Estimated by a model fitted to DFT

compound  functional  remark  result
NiSb$_2$(010) on top of LiGa(110)  ML-estimated r2SCAN+rVV10  -  work per unit area to separate the interface into two free surfaces 1.2 J/m^2
TaAs(001) on top of Fe$_3$Al(100)  ML-estimated r2SCAN+rVV10  -  work per unit area to separate the interface into two free surfaces 5 J/m^2
CuS(0001) on top of ZrS$_2$(0001)  ML-estimated r2SCAN+rVV10  this method failed a lab check: work of separation  work per unit area to separate the interface into two free surfaces 1.1 J/m^2
FePt(100) on top of YCuS$_2$(100)  ML-estimated r2SCAN+rVV10  this method failed a lab check: work of separation  work per unit area to separate the interface into two free surfaces 1.4 J/m^2
VTc(110) on top of TlBiS$_2$(01-12)  ML-estimated r2SCAN+rVV10  this method failed a lab check: work of separation  work per unit area to separate the interface into two free surfaces 2.3 J/m^2
tetragonal PbTiO$_3$(100) on top of TlBr(100)  ML-estimated r2SCAN+rVV10  -  work per unit area to separate the interface into two free surfaces 0.5 J/m^2
SrAg$_5$(11-21) on top of K(110)  ML-estimated r2SCAN+rVV10  -  work per unit area to separate the interface into two free surfaces 0.8 J/m^2
Fd-3m ScNi2(111) on Fm-3m Pt(110)  ML-estimated r2SCAN+rVV10  -  work per unit area to separate the interface into two free surfaces 5.6 J/m^2
ScB$_2$(10-11) on top of CoGa$_3$(111)  ML-estimated r2SCAN+rVV10  -  work per unit area to separate the interface into two free surfaces 2.5 J/m^2
Ti$_3$AlC(100) on top of Pt$_2$Ge$_3$(100)  ML-estimated r2SCAN+rVV10  -  work per unit area to separate the interface into two free surfaces 3.7 J/m^2
Al(001) on Ta-ended TaN(0001) (tungsten carbide structure)  ML-estimated r2SCAN+rVV10  this method has passed no lab check, and failed one on pairs that react  reversible work per unit area to separate the interface into two free surfaces 4.5 J/m^2
Im-3m Cr(110) on I-42d CuAlS2(110)  ML-estimated r2SCAN+rVV10  this method failed a lab check: work of separation  work per unit area to separate the interface into two free surfaces 2 J/m^2
Nb$_2$O$_5$(001) on top of CaCrO$_4$(100)  ML-estimated r2SCAN+rVV10  -  work per unit area to separate the interface into two free surfaces 1 J/m^2
HoTe(100) on top of AgIn$_5$Se$_8$(001)  ML-estimated r2SCAN+rVV10  this method failed a lab check: work of separation  work per unit area to separate the interface into two free surfaces 0.9 J/m^2
TaB(010) on top of RbAgO(110)  ML-estimated r2SCAN+rVV10  this method failed a lab check: work of separation  work per unit area to separate the interface into two free surfaces 2.4 J/m^2
NiMnSb(110) on top of Ti$_8$C$_5$(01-15)  ML-estimated r2SCAN+rVV10  -  work per unit area to separate the interface into two free surfaces 2.6 J/m^2